Machine-learning estimates, not calculations

| compound | space group | system | functional | remark | transition level above valence band (+3/+2) [eV] |
|---|---|---|---|---|---|
| beta-Ga2O3 | C2/m | Ti on Ga's site next to interstitial Co | estimated HSE06 | shallow levels aren't counted | 2.06 |